RbGeZn6 in Imma
functional: ML-HSE06 hybrid DFT
predicted electronic band gap: 0.00 eV